Calculated results with some random noise added

A pair made of a substitutional Be atom and a C vacancy in carbon (Fd-3m) was studied in approximate HSE06, where its (+/0) charge transition level above the VBM equals -0.05 eV.
Within approximate HSE06, a pair made of a K-for-Sn substitution and a N-for-O substitution in alpha-tin monoxide (P4/nmm) is found to have an E_bind for neutral defects (positive if bound) of -0.7 eV.
Within approximate HSE06, Sc on Al's site next to Y on Al's site in wurtzite AlN (P63mc) is found to have an E_bind for neutral defects (positive if bound) of 0.01 eV.
A pair made of a Be-for-Ga substitution and a Ga-on-As antisite in zinc-blende gallium arsenide (F-43m) was studied in approximate HSE06, where its E_bind for E_F = E_v + E_g/2 (positive if bound) equals 0.28 eV.
F diffusing interstitially in titanium dioxide (P4₂/mnm) (rutile, -1 charge state) was studied in approximate r2SCAN (remark: In r2SCAN a form with the displaced host atom further from the guest, or the host further rearranged, lies up to 0.2 eV below the lowest compact form), where its E_m along [0 0 1] equals 0.25 eV.
A pair made of a Zn-for-In substitution and F at an interstitial site in bixbyite indium oxide (Ia-3) was studied in approximate HSE06 (remark: Zn_In–F_i can rearrange into a lower defect), where its (−/2−) charge transition level above the VBM equals 1.43 eV.
Within approximate HSE06, a pair made of a Sr-for-Zr substitution and a Ti-for-Zr substitution in baddeleyite (zirconia) is found to have an E_bind for Sr_Zr²⁻ + Ti_Zr⁰ → (Sr_Zr-Ti_Zr)²⁻ (positive if bound) of 0.38 eV.
Be on Ga's site next to a vacancy of O in β-Ga2O3 (C2/m) was studied in approximate HSE06, where its E_bind for Fermi level at the host's own trapped hole's level (positive if bound) equals 0.93 eV.
In on Ga's site next to interstitial Li in wurtzite GaN (P63mc) was studied in approximate HSE06, where its E_bind for neutral defects (positive if bound) equals -0.33 eV.
Within approximate HSE06, a pair made of a Cl-for-O substitution and a Zn-for-Cu substitution in cuprous oxide (Pn-3m) (remark: the host may rearrange around Cl_O–Zn_Cu(-1); the host may rearrange around Cl_O–Zn_Cu(-2)) is found to have a (−/2−) charge transition level above the VBM of 1.89 eV.
Within approximate r2SCAN, Zn diffusing interstitially in tungsten diselenide (P6₃/mmc) (bulk 2H, +2 charge state) is found to have a migration barrier within the (0 0 1) plane of 0.57 eV.
Within approximate HSE06, N on O's site next to interstitial H in wurtzite ZnO (P63mc) (remark: N_O–H_i(+4) may not be converged) is found to have a (4+/+) charge transition level above the VBM of -0.01 eV.
A pair made of a N-for-S substitution and a Ta-for-Mo substitution in 2H-molybdenum disulfide was studied in approximate HSE06, where its (−/2−) charge transition level above the VBM equals 0.68 eV.
Within approximate HSE06, a pair made of a Zr-for-Hf substitution and an O vacancy in polar orthorhombic hafnium oxide (Pca2₁) is found to have an E_bind for Zr_Hf⁰ + V_O⁰ → (Zr_Hf-V_O)⁰ (positive if bound) of 0.53 eV.
A pair made of a N-for-O substitution and a Ti-for-Hf substitution in HZO (Pc) (ordered alloy phase) was studied in approximate HSE06, where its (−/2−) charge transition level above the VBM equals 3.88 eV.
Within approximate HSE06, a pair made of a Zn-on-Ga antisite and a Ga vacancy in IGZO (P2/m) (ordered alloy phase) (remark: Zn_Ga–v_Ga(-4) may not be converged) is found to have a (3−/4−) charge transition level above the VBM of 2.37 eV.
Within approximate HSE06, Mg on Si's site next to a vacancy of O in α-quartz SiO2 (P3221) is found to have an E_bind for Mg_Si⁻ + V_O²⁺ → (Mg_Si-V_O)⁺ (positive if bound) of 4.27 eV.
C on P's site next to Zn on In's site in zinc-blende InP (F-43m) was studied in approximate HSE06, where its (−/2−) charge transition level above the VBM equals 0.05 eV.
Within approximate HSE06, a pair made of a substitutional Zn atom and Cr at an interstitial site in c-silicon is found to have a (0/−) charge transition level above the VBM of 1.02 eV.
A pair made of a P-for-C substitution and a C vacancy in 4H-silicon carbide (P6₃mc) was studied in approximate HSE06, where its E_bind for P_C⁺ + V_C²⁺ → (P_C-V_C)³⁺ (positive if bound) equals -0.59 eV.
A pair made of a Ge-for-La substitution and a Hf-for-La substitution in hexagonal lanthanum oxide (P-3m1) was studied in approximate HSE06 (remark: the host may rearrange around Ge_La–Hf_La(0); a level of Hf_La(0) may be missing), where its E_bind for neutral defects (positive if bound) equals 2.44 eV.
Within approximate HSE06, Hf on Ge's site next to a vacancy of O in alpha-quartz GeO2 (P3121) is found to have a (2+/0) charge transition level above the VBM of 2.81 eV.
Within approximate HSE06, a pair made of a Ga-for-Al substitution and an Al vacancy in θ-alumina (C2/m) is found to have a (−/2−) charge transition level above the VBM of 1.93 eV.
Within approximate HSE06, a pair made of a substitutional Bi atom and a substitutional Sn atom in diamond-cubic germanium is found to have an E_bind for neutral defects (positive if bound) of 0.44 eV.